## MgPd2Ga2 in P4/mbm, no. 127
ML-r2SCAN meta-GGA results
intraband plasma frequency: 5.32 eV

## ordered Sn0.25Ge0.75S2 in Cmmm, no. 65, temperature: 300
ML-r2SCAN meta-GGA results
r2SCAN-BTE orientationally averaged lattice thermal conductivity at room temperature in the isotopically pure limit: 9.0 W/m·K

## Zn2CdBr6·12H2O in R-3, no. 148
ML-r2SCAN+rVV10 results
electron effective mass: 0.45 m_0

## amorphous Si–Mg–Y–O (22.8 at.% Si, 12.9 at.% Mg, 2.3 at.% Y and 62 at.% O)
ML-r2SCAN meta-GGA results
remark: a learned potential made the glass
predicted band gap E_g including band-tail states: 4.45 eV

## amorphous Ti–Ba–O (20 at.% Ti, 20 at.% Ba and 60 at.% O)
ML-r2SCAN meta-GGA results
remark: a learned potential made the glass
dielectric constant κ (static): 16.0

## LaPt3Pd2 in P6/mmm, (20-21) surface
ML-r2SCAN meta-GGA results
workfunction: 4.27 eV

## SrSm2FeS5 in I4/mcm, no. 140
ML-r2SCAN meta-GGA results
modulus of elasticity in shear: 35.3 GPa

## AlAs0.0625P0.9375/GaP interface (substrate: Al0.4375Ga0.5625P(001))
ML-HSE06 + spin-orbit coupling results
remark: this method failed a lab check
VBO (first layer − the second layer): -0.55 eV

## Eu3Hf3Sb4 in C2/m, no. 12
ML-r2SCAN meta-GGA results
compression modulus: 58 GPa

## amorphous Si–Al–Sc–O–N (28.1 at.% Si, 7.3 at.% Al, 3.1 at.% Sc, 40.6 at.% O and 20.9 at.% N)
ML-r2SCAN meta-GGA results
remark: a learned potential made the glass
form. energy: -2.29 eV atom⁻¹

## Li2CaMg4Al2N6 in P-1, no. 2
ML-r2SCAN meta-GGA results
compression modulus: 117 GPa

## LuMoGe in I4/mmm, no. 139
ML-r2SCAN meta-GGA results
modulus of elasticity in shear: 58 GPa

## Te in Cu at 750 K
ML-r2SCAN meta-GGA results
free energy of solute segregation to grain boundaries: -0.92 eV

## Mg3WN4 in Pmn2_1, no. 31, silicon incorporated on the nitrogen sublattice
ML-HSE06 hybrid DFT results
remark: further charges may be stable
(+/0) donor level above the valence band: 2.06 eV

## Na4In3AsS8 in R-3m, no. 166
ML-r2SCAN meta-GGA results
compression modulus: 53 GPa

## Zr3RhAl3Si2 in P-62m
ML-r2SCAN meta-GGA results
intraband plasma frequency: 2.80 eV

## Ti14Fe3Mo3As11 in P-31m, no. 162
ML-r2SCAN meta-GGA results
remark: without LO-TO splitting
highest phonon wavenumber at q = 0 (without LO–TO splitting): 338 cm^-1

## amorphous Ca–Si–O–N (24 at.% Ca, 21.3 at.% Si, 31.2 at.% O and 23.5 at.% N)
ML-r2SCAN+rVV10 results
remark: a learned potential made the glass
ρ: 2.94 g/cm3

## Cs2Sb4O11 in C2/m, no. 12
ML-r2SCANh results
static k value: 10.1

## MnGe2S4 in Pnma, no. 62, (100) surface plane
ML-r2SCAN meta-GGA results
IP: 5.34 eV

## amorphous GeTeSe (atomic ratio Ge:Te:Se = 21:60:19)
ML-r2SCAN+rVV10 results
remark: a learned potential made the glass
energy of formation from the elements: 0.01 eV atom⁻¹

## ordered Na0.25Cs0.75TaO3 in R3c, no. 161
ML-r2SCAN meta-GGA results
ε_∞ (r2SCAN): 4.48

## La0.5Y0.5InO3/LaIn0.5Lu0.5O3 on SrTiO3(001)
an ML model of a dielectric-dependent hybrid + spin-orbit coupling results
remark: this method failed a lab check
CBO (second layer − the first layer): 1.26 eV

## Y6Sc2TlAs6 in P4/mbm
ML-r2SCAN meta-GGA results
modulus of elasticity in shear: 49 GPa

## MgGe3Te4 in Pmn2_1, no. 31, (010) surface plane, from the bulk band edges
ML-HSE06 hybrid DFT results
IP: 4.77 eV

## K2Ge(IO3)6 in R-3, no. 148
ML-HSE06 hybrid DFT results
clamped-ion dielectric permittivity ε(∞): 3.61

## amorphous Al–Ba–O (24.6 at.% Al, 19.3 at.% Ba and 56.1 at.% O)
ML-r2SCAN meta-GGA results
remark: a learned potential made the glass
dielectric constant κ (static): 11.8

## amorphous WBSe (atomic ratio W:B:Se = 67:8:25)
ML-r2SCAN meta-GGA results
remark: a learned potential made the glass
energy of formation from the elements: 0.18 eV atom⁻¹

## ZnGaPS in Pbcn, no. 60
ML-G0W0 with spin-orbit coupling results
predicted electronic band gap: 2.87 eV

## amorphous GeSbSe (atomic ratio Ge:Sb:Se = 39:16:45)
an ML model of a learned potential results
ρ: 4.90 g/cm3

## Ti5Re4Al in P4/m, (110) surface
an ML model of the study of adsorption in HSE06+D4 (starting from r2SCAN+rVV10's structures) results
ΔE_ads(CO) at the HSE06-D4 level: -3.21 eV

## amorphous Se74K21Zr5 oxide
ML-r2SCAN+rVV10 results
remark: a learned potential made the glass
ρ: 3.89 g/cm3